Estimates, from a fitted model

# ML-estimated forbidden gap [electronvolts]; ML-estimated enthalpy of formation [eV per atom]; ML-estimated highest optical mode frequency [THz]
GaAs0.08Sb0.92 is 0.66 -0.23 7.19
Bi6HgS10 is 1.11 -0.31 9.13
CaZnSe0.2S0.8O is 3.53 -2.1 17.9
B3KO10P2 (#88) is 7.76 -2.6 43.0
HgS4Sm2 is 2.03 -1.7 9.89
AgCs4H14O12P is 3.87 -1.4 93.7
LiPSr is 2.10 -1.1 11.6
WS1.67Se0.33 is 1.99 -0.9 13.3
Pb0.69Ag0.31Se is 0.33 -0.38 4.35
C3ClMnN3 is 4.44 -0.04 63.0
InPSe3S is 2.47 -0.42 14.5
Ca3FeSe4 is 1.77 -1.7 7.25
PRb3Se4 is 2.60 -1.0 13.2
GeRb4S4 is 3.17 -1.3 12.1
HfSe3Sn is 0.98 -1.1 6.63
Tl2Cu2SnSe4 is 1.04 -0.35 6.77
Ga1.3Cu0.7Se2.1 is 1.61 -0.64 7.70
Bi2Se2.94S0.06 is 0.42 -0.28 5.72
AgHgNbSe4 (#33) is 1.28 -0.48 8.74
Fe0.46B1.54Se2.66S0.34 is 1.80 -0.31 24.3
Cd0.21Mg0.79Se is 3.30 -1.3 9.30
Mn4O12P6S (#217) is 4.49 -2.1 30.9
HN2Nb is 2.17 -0.66 65.4
In2Ir4Si4Sr (#121) is 0.31 -0.69 13.5